francium lithium magnesium telluride (FrLiMgTe2) in I-4m2 | ML-r²SCAN | estimated E_gap: 2.83 eV
manganese vanadium oxide (Mn4VO5) in P-3m1 | ML-r2SCAN+U | bulk modulus B0: 155 GPa
Ce(111) on a MgO(110) substrate | ML-r2SCAN+rVV10 with HSE06 band edges | n-SBH: 2.17 eV
bismuth iron tantalum oxide (BiFeTa2O8) in P3 | ML-HSE06 | ε_inf: 5.24
hafnium vanadium carbide (Hf3VC4) in R-3m | ML-r²SCAN | unscreened plasma frequency: 3.16 eV
monoclinic Y2Si2O7(110) covered by antifluorite K2S(110) | ML-r2SCAN+rVV10 (remark: this method failed a lab check) | work of interfacial separation: 0.76 J m-2
titanium technetium oxide (TiTcO4) in P2/c | ML-r²SCAN | G-modulus: 97 GPa
two-layer Ti2PSe2 | ML-r2SCAN+rVV10 (remark: this method failed a lab check) | interlayer separation energy: 0.374 J m-2
Cr3Ti2 in P4/mbm, (201) surface | an ML model of the study of adsorption in HSE06+D4 (starting from r2SCAN+rVV10's structures) | ΔE_ads of O (HSE06-D4): -3.06 eV
Sb3Pt2Au2S in R-3m | ML-r²SCAN | bulk modulus B0: 102 GPa
Sn4Ag3Co6Al15Sc2 in P4/mmm | ML-r²SCAN | enthalpy of formation: -0.35 eV/atom
Ca2CuSi2Ir4Pt5 in C2/m | ML-r²SCAN | enthalpy of formation: -0.64 eV/atom
In2TiO5 in Pnma, (013) surface | ML-r²SCAN | carbon adsorption energy calculated with the r²SCAN functional: 4.10 eV
lead hafnium oxide (PbHf7O16) in P1, (12-2) face | ML-RPBE | energy of oxygen adsorption with the revised Perdew–Burke–Ernzerhof (RPBE) functional: 2.89 eV
3C-SiC(110) contacted by Sc3RuC4 | ML-r2SCAN with HSE06 band edges (remark: this method failed a lab check) | n-SBH: 0.46 eV
P8O21 in P-1, (012) surface | ML-r²SCAN | ionisation energy: 9.11 eV
ScIn5SO3 in P42/mmc | ML-r2SCAN+rVV10 | enthalpy of formation: -1.45 eV/atom
cubic MgNaF3 | ML-r²SCAN | static k value: 13.6
LaPd8Al4 intermetallic in I4/mmm, (213) face | ML-PBEsol | vacuum work function: 4.18 eV
orthorhombic Ta3N5(110) covered by trigonal BaSb2O6(11-20) | ML-r2SCAN+rVV10 (remark: this method failed a lab check) | work of interfacial separation: 1.80 J m-2
Ti6CrRu5 intermetallic in Immm | ML-r2SCAN, quasi-harmonic to first order | direction-averaged linear expansion coefficient αL(300 K) computed with the r2SCAN functional: 6.8 ×10⁻⁶ K⁻¹
SrSnB2O6 in R-3, at 300 K | ML-r²SCAN | lattice thermal conductivity without isotope scattering: 7.7 W/m-K
sodium silver bismuth bromide (NaAg2BiBr6) in R3 | ML-HSE06 | estimated E_gap: 3.32 eV
calcium telluride (CaTe) in P6_3/mmc, at 300 K | ML-r2SCAN+rVV10 | lattice thermal conductivity without isotope scattering: 6.0 W/m-K